Estimated by a model fitted to DFT

| crystal | functional | remark | work of interfacial separation [J/m²] |
|---|---|---|---|
| Fd-3m Bi2Ru2O7(111) on P21/c NdPO4(001) | surrogate r²SCAN+rVV10 | this method failed a lab check: work of separation | 1.1 |
| ZrRh3(100) [Pm-3m]/TaIr3(100) [Pm-3m] interface | surrogate r²SCAN+rVV10 | - | 7.4 |
| Sc3InN(110) [Pm-3m]/Y5Ge3(10-10) [P63/mcm] interface | surrogate r²SCAN+rVV10 | - | 2.1 |
| VIr3(110) [Pm-3m]/Zr2Se(100) [Pnnm] interface | surrogate r²SCAN+rVV10 | - | 3.8 |
| I4/mcm Hf2Si(001) on Pm-3m RuAl(110) | surrogate r²SCAN+rVV10 | - | 4.6 |
| P4/mmm CoPt(101) on R3m RbIO3(11-20) | surrogate r²SCAN+rVV10 | this method failed a lab check: work of separation | 0.9 |
| LiH(100) [Fm-3m]/PrOCl(001) [P4/nmm] interface | surrogate r²SCAN+rVV10 | - | 0.2 |
| HfB2(0001) [P6/mmm]/Mo5Si3(101) [I4/mcm] interface | surrogate r²SCAN+rVV10 | - | 4.9 |
| Cmcm TaB(001) on Pbcn FeAl3Si2(110) | surrogate r²SCAN+rVV10 | - | 4 |
| P4mm PbTiO3(210) on Pnnm RuSb2(110) | surrogate r²SCAN+rVV10 | - | 0.9 |
| ZnSb(001) [Pbca]/K2S3(110) [Cmc21] interface | surrogate r²SCAN+rVV10 | - | 0.4 |
| Tc(0001) [P63/mmc]/SnSe(100) [Pnma] interface | surrogate r²SCAN+rVV10 | this method failed a lab check: work of separation | 1.9 |